Surrogate-model predictions.

With ML-r2SCANh, we obtain for Ta8Sn7CaO28 (space group C2, #5) an estimated SOC-corrected band gap of 2.87 eV.